Rough figures, taken from calculations and perturbed at random.

Modelling F migration by the vacancy mechanism in In2O3 (Ia-3, bixbyite, on O's site, paired with a vacancy of O, charge +3) (remark: The guest and the vacancy have formal charges of one sign, so they may repel, and be kept together only by the definition) with approximate r²SCAN, one finds that the highest transition-state energy among solute hops is 1.5 eV.
Approximate r²SCAN puts the highest transition-state energy among solute hops for vacancy-assisted diffusion of substitutional Mg on Ta sites in hexagonal NTa (P-6m2, no. 187, WC-type) at 1.1 eV.
This section concerns vacancy-assisted diffusion of substitutional Ta on Zr sites in monoclinic O2Zr (P2_1/c, no. 14, monoclinic, q=-3), whose highest transition-state energy among solute hops in approximate HSE is 2.56 eV.
The approximate r²SCAN number for the highest transition-state energy among solute hops of Ga migration by the vacancy mechanism in SiC (F-43m, 3C, on Si's site, paired with a vacancy of Si, charge -2, unpaired electrons: 3) (remark: The lowest form has the vacancy as far from the guest as the definition allows, so they may repel, and be kept together only by the definition; If the spin changes on the way, to 1 unpaired electrons, the barrier in r2SCAN could be as low as 3.69 eV; If the spin changes on the way, to 1 unpaired electrons, the barrier in HSE06 could be as low as 3.60 eV) is about 3.61 eV.
Question: For vacancy-assisted diffusion of substitutional Be on Al sites in monoclinic Al2O3 (C2/m, no. 12, θ-phase, q=-4) (remark: The guest and the vacancy have formal charges of one sign, so they may repel, and be kept together only by the definition), what is the highest transition-state energy among solute hops in approximate r²SCAN? Answer: about 2.36 eV.
In the approximate r²SCAN description of vacancy-assisted diffusion of substitutional vanadium on Ta sites in hexagonal NTa (P-6m2, no. 187, WC-type), the highest transition-state energy among solute hops is 2.67 eV.
